Surrogate-model predictions

α-quartz SiO2, magnesium substituting for silicon paired with scandium in place of one silicon atom; ML-predicted HSE06; binding energy (positive if they attract) (Mg_Si(0) + Sc_Si(0) → Mg_Si–Sc_Si(0)) 2.72 eV
m-HfO2, V_Hf-V_Hf pair; surrogate HSE06; binding energy (attraction positive) for v_Hf(-1) + v_Hf(-1) → v_Hf–v_Hf(-2) 1.62 eV
silicon, In occupying one Si site paired with one Na atom in place of a host Si atom at nearest-neighbour distance; surrogate HSE06; binding energy (positive if they attract) (In_Si(-1) + Na_Si(0) → In_Si–Na_Si(-1)) 0.97 eV
4H-SiC, single Li interstitial as a nearest neighbour of one O atom in an interstitial position; estimated HSE06; neutral complex dissociation energy 1.06 eV
wurtzite GaN, carbon at a nitrogen site next to a Mo_Ga substitution; estimated HSE06; binding energy (attraction positive) for C_N(-1) + Mo_Ga(+3) → C_N–Mo_Ga(+2) 2.27 eV
monoclinic ZrO2, Fe_Zr-Se_O complex; ML-predicted HSE06; binding energy (positive if they attract) (between neutral defects) 1.55 eV